Predictions of a model fitted to DFT for real and hypothetical materials (not simulated directly)

compound, space group, functional, resistivity times mean free path [×10⁻¹⁶ Ω m²]
Sc2Ti6Ga3Co6Rh3, P-4m2, ML-DFT-r2SCAN, 29